Values estimated by a neural network for known or invented materials

[ML-r²SCAN+rVV10] LaUO5 (P21/c, #14): E_form = -3.34 eV per atom
[ML-r2SCAN] Rh4NbSb3 (Cmce, #64): intraband plasma frequency = 2.48 eV